Estimated by a model fitted to DFT

{"formula": "TiO(001)/Ti3AlC(110) interface", "xc": "ML-r2SCAN+rVV10", "W_sep [J/m^2]": 3.25}
{"formula": "NbPd3(001)/NdN(100) interface", "xc": "ML-r2SCAN+rVV10", "remark": "this method failed a lab check: work of separation", "W_sep [J/m^2]": 2.52}
{"formula": "TiN(100)/AlP(100) interface", "xc": "ML-r2SCAN+rVV10", "remark": "this method failed a lab check: work of separation", "W_sep [J/m^2]": 1.25}
{"formula": "SnO2(100)/ilmenite-type CaSnO3(10-14) interface", "xc": "ML-r2SCAN+rVV10", "W_sep [J/m^2]": 1.62}
{"formula": "Cs2TeCl6(110)/Cu2GeS3(010) interface", "xc": "ML-r2SCAN+rVV10", "W_sep [J/m^2]": 0.32}
{"formula": "rhombohedral MoS2(0001)/WSe2(0001) interface", "xc": "ML-r2SCAN+rVV10", "W_sep [J/m^2]": 0.37}
{"formula": "Pm-3m Ni3Si(110) on P-31c Ti6O(10-10)", "xc": "ML-r2SCAN+rVV10", "W_sep [J/m^2]": 5.51}
{"formula": "Hf(0001) coating on Nb-terminated Nb2AlC(0001)", "xc": "ML-r2SCAN+rVV10", "remark": "this method has passed no lab check, and failed one on pairs that react", "W_sep [J/m^2]": 4.66}
{"formula": "Pnnm Zr2Se(110) on Fm-3m TbN(100)", "xc": "ML-r2SCAN+rVV10", "remark": "this method failed a lab check: work of separation", "W_sep [J/m^2]": 2.31}
{"formula": "Co2MnGa(111)/NdCd(110) interface", "xc": "ML-r2SCAN+rVV10", "W_sep [J/m^2]": 3.14}
{"formula": "Cr2AlC(0001)/Nb3Al2C(100) interface", "xc": "ML-r2SCAN+rVV10", "W_sep [J/m^2]": 4.66}
{"formula": "Pt2Si(100)/Ni3S2(21-31) interface", "xc": "ML-r2SCAN+rVV10", "W_sep [J/m^2]": 1.51}
{"formula": "Mo5Si3(100)/LaSn3(100) interface", "xc": "ML-r2SCAN+rVV10", "W_sep [J/m^2]": 3.02}
{"formula": "P6/mmm LaCu2(0001) on P-3m1 Tm2O2S(0001)", "xc": "ML-r2SCAN+rVV10", "remark": "this method failed a lab check: work of separation", "W_sep [J/m^2]": 1.83}
{"formula": "Ni(111)/TiSb2(101) interface", "xc": "ML-r2SCAN+rVV10", "W_sep [J/m^2]": 3.04}
{"formula": "I4/mmm NbGa3(101) on Fm-3m CdF2(111)", "xc": "ML-r2SCAN+rVV10", "remark": "this method failed a lab check: work of separation", "W_sep [J/m^2]": 1.19}
{"formula": "Cd(10-10)/AlB2(10-11) interface", "xc": "ML-r2SCAN+rVV10", "W_sep [J/m^2]": 1.31}
{"formula": "Al3Sc(111) coating on Al-terminated Nb2AlC(0001)", "xc": "ML-r2SCAN+rVV10", "remark": "this method has passed no lab check, and failed one on pairs that react", "W_sep [J/m^2]": 2.59}
{"formula": "TmAu(100)/Be(0001) interface", "xc": "ML-r2SCAN+rVV10", "W_sep [J/m^2]": 2.9}
{"formula": "Fm-3m LiF(100) on F-43m VFeSb(110)", "xc": "ML-r2SCAN+rVV10", "W_sep [J/m^2]": 0.37}
{"formula": "Bi(0001) coating on MgSiN2(100)", "xc": "ML-r2SCAN+rVV10", "remark": "this method failed its lab check", "W_sep [J/m^2]": 0.63}
{"formula": "I-42d SiO2(110) on P21/c LaVO4(001)", "xc": "ML-r2SCAN+rVV10", "W_sep [J/m^2]": 2.04}
{"formula": "KZnF3(100)/cubic SrZrO3(100) interface", "xc": "ML-r2SCAN+rVV10", "W_sep [J/m^2]": 2.35}
{"formula": "ThRh3(100)/AuSn(10-11) interface", "xc": "ML-r2SCAN+rVV10", "W_sep [J/m^2]": 3.52}
{"formula": "ZrSi(010)/YB12(111) interface", "xc": "ML-r2SCAN+rVV10", "W_sep [J/m^2]": 4.03}
{"formula": "Cu(100)/FeP2(101) interface", "xc": "ML-r2SCAN+rVV10", "remark": "this method failed a lab check: work of separation", "W_sep [J/m^2]": 3.02}
{"formula": "CuGaSe2(101)/Sr2TiO4(110) interface", "xc": "ML-r2SCAN+rVV10", "W_sep [J/m^2]": 1.12}
{"formula": "Ca(001) on B-ended Ta2B(001) (CuAl2 structure)", "xc": "ML-r2SCAN+rVV10", "remark": "this method has passed no lab check, and failed one on pairs that react", "W_sep [J/m^2]": 2.33}
{"formula": "ThNi2(0001)/InP(110) interface", "xc": "ML-r2SCAN+rVV10", "remark": "this method failed a lab check: work of separation", "W_sep [J/m^2]": 3.1}
{"formula": "Pt2Si(101)/WP2(010) interface", "xc": "ML-r2SCAN+rVV10", "W_sep [J/m^2]": 1.83}
{"formula": "I4/mcm KInTe2(100) on R-3m RbPrSe2(0001)", "xc": "ML-r2SCAN+rVV10", "W_sep [J/m^2]": 0.33}
{"formula": "Ag2F(10-10)/NiSb(10-11) interface", "xc": "ML-r2SCAN+rVV10", "W_sep [J/m^2]": 1.64}